Output of a DFT surrogate for materials that may not exist (not simulated directly).

Cr(110)–KCl(110) (rock salt structure) interface; ML-r2SCAN+rVV10 (remark: this method failed a lab check); work of separation: 0.59 J m⁻²
Cu(111)–LaInO3(100) (orthorhombic perovskite structure) interface; ML-r2SCAN+rVV10 (remark: this method failed a lab check); work of separation: 1.37 J m⁻²
TiN(001)–LaOBr(001) (matlockite structure) interface; ML-r2SCAN+rVV10 (remark: this method failed a lab check); work of separation: 0.32 J m⁻²
Pb(111)–Al-terminated Ti3AlC2(0001) (312 MAX structure) interface; ML-r2SCAN+rVV10 (remark: this method failed a lab check); work of separation: 1.28 J m⁻²
W(110)–ZrC(001) (rock salt structure) interface; ML-r2SCAN+rVV10 (remark: this method failed a lab check); work of separation: 3.59 J m⁻²
Ag(111)–RuO2(100) (rutile structure) interface; ML-r2SCAN+rVV10 (remark: this method failed a lab check); work of separation: 1.25 J m⁻²
Os(0001) on LaGaO3(120) (orthorhombic perovskite structure); ML-r2SCAN+rVV10 (remark: this method failed a lab check); work of separation: 1.61 J m⁻²
CuPd(110) on TaC(110) (rock salt structure); ML-r2SCAN+rVV10 (remark: this method failed a lab check); work of separation: 3.98 J m⁻²
Fe(110) on Ti5Si3(10−10) (Mn5Si3 structure); ML-r2SCAN+rVV10 (remark: this method failed a lab check); work of separation: 4.28 J m⁻²
Ca(001) on Ta-ended Ta2N(0001) (ε-Fe2N structure); ML-r2SCAN+rVV10 (remark: this method failed a lab check); work of separation: 2.21 J m⁻²
Pt(111)–TiSi(001) (FeB structure) interface; ML-r2SCAN+rVV10 (remark: this method failed a lab check); work of separation: 4.61 J m⁻²
Ni(001)–Nb2C(0001) (anti-CdI2 structure) interface; ML-r2SCAN+rVV10 (remark: this method failed a lab check); work of separation: 5.46 J m⁻²
Na(110)–NaTaO3(001) (orthorhombic perovskite structure) interface; ML-r2SCAN+rVV10 (remark: this method failed a lab check); work of separation: 0.81 J m⁻²
Hf(0001)–PbF2(110) (fluorite structure) interface; ML-r2SCAN+rVV10 (remark: this method failed a lab check); work of separation: 2.60 J m⁻²
CuAu(101)–TiSi2(010) (C54 structure) interface; ML-r2SCAN+rVV10 (remark: this method failed a lab check); work of separation: 2.72 J m⁻²
Bi(0001)–Ti-terminated Ti5Si3(0001) (Mn5Si3 structure) interface; ML-r2SCAN+rVV10 (remark: this method failed a lab check); work of separation: 1.72 J m⁻²
Sr(111)–Hf-terminated SrHfO3(010) (orthorhombic perovskite structure) interface; ML-r2SCAN+rVV10 (remark: this method failed a lab check); work of separation: 1.41 J m⁻²
Cd(0001)–HfO2(110) (polar orthorhombic hafnia structure) interface; ML-r2SCAN+rVV10 (remark: this method failed a lab check); work of separation: 0.85 J m⁻²
CoAl(110)–SnO2-terminated BaSnO3(001) (cubic perovskite structure) interface; ML-r2SCAN+rVV10 (remark: this method failed a lab check); work of separation: 2.07 J m⁻²
CuZn(110)–Mg-terminated KMgF3(001) (cubic perovskite structure) interface; ML-r2SCAN+rVV10 (remark: this method failed a lab check); work of separation: 0.43 J m⁻²
Au(001)–TiSi(001) (FeB structure) interface; ML-r2SCAN+rVV10 (remark: this method failed a lab check); work of separation: 2.81 J m⁻²
K(110)–Re-terminated ReB2(0001) (rhenium diboride structure) interface; ML-r2SCAN+rVV10 (remark: this method failed a lab check); work of separation: 1.07 J m⁻²
Ag(001) on Si-ended V3Si(111) (A15 structure); ML-r2SCAN+rVV10 (remark: this method failed a lab check); work of separation: 2.43 J m⁻²
La(111)–ZrO2(110) (polar orthorhombic hafnia structure) interface; ML-r2SCAN+rVV10 (remark: this method failed a lab check); work of separation: 1.89 J m⁻²
Rh(111)–VC(001) (rock salt structure) interface; ML-r2SCAN+rVV10 (remark: this method failed a lab check); work of separation: 3.55 J m⁻²
Rh(111) on TaN(001) (rock salt structure); ML-r2SCAN+rVV10 (remark: this method failed a lab check); work of separation: 4.30 J m⁻²
Ag(001)–SiC(10−10) (4H structure) interface; ML-r2SCAN+rVV10 (remark: this method failed a lab check); work of separation: 2.10 J m⁻²
AgMg(110) on Pt2Si(101) (ThH2 structure); ML-r2SCAN+rVV10 (remark: this method failed a lab check); work of separation: 2.49 J m⁻²
Pb(111)–LiTaO3(11−20) (lithium niobate structure) interface; ML-r2SCAN+rVV10 (remark: this method failed a lab check); work of separation: 0.40 J m⁻²
Ag(111)–ZrC(110) (rock salt structure) interface; ML-r2SCAN+rVV10 (remark: this method failed a lab check); work of separation: 2.44 J m⁻²
TiN(001) on LiYF4(101) (scheelite structure); ML-r2SCAN+rVV10 (remark: this method failed a lab check); work of separation: 0.71 J m⁻²
Pt3Sn(111)–Al2O3(11−20) (corundum structure) interface; ML-r2SCAN+rVV10 (remark: this method failed a lab check); work of separation: 1.10 J m⁻²